In4SmN5 (P4/mmm)
functional: ML-r²SCAN+rVV10
E_coh: 4.24 eV atom⁻¹

Pt4Y2Ba3 (P21/c)
functional: ML-r2SCAN
E_coh: 5.06 eV atom⁻¹